Estimates for ideal, clean interfaces

Compound; Method; Remark; Work of separation [J/m²]
P21/c MoO2(10-1) on I4/mmm NbGa3(112); estimated r2SCAN+rVV10; -; 1.5
P-3m1 Sc2C(0001) on P4/mbm V3B2(110); estimated r2SCAN+rVV10; -; 3.9
Pm-3m Ti3AlN(110) on R3c BiFeO3(11-20); estimated r2SCAN+rVV10; this method failed a lab check: work of separation; 4.72
tetragonal HgCdTe2(001) [zincblende (100)] on top of cubic ScPdSb(110); estimated r2SCAN+rVV10; -; 1.1